Estimates, from a fitted model

ML-estimated hardness [GPa]
CeGaAgS3 2.54
Ti2SiC 5.3
Ca3Al2Ge6O18 8.1
La2.02Ho0.98NbO7 6.9
molybdenum monocarbide (MoC) (P-6m2) 23.1
Sr2YNbCrO9 5.5
CFeNi (Fm-3m) 8.6
ordered In0.75Ga1.25O3 11.3
Pd0.96Pt0.019Mn0.001Bi1.02Ag0.03Se0.94S0.02 2.73
RbBeP2S7 1.91
Li0.97Zn0.03F 1.06
Gd3Si7 (P63mc) 4.91
Ti4Ir2Pt3Se6 4.66
ScNi3B0.8N0.2 10.0
Ta0.5V0.5C 32.0
ScMnRh4Ga2 6.2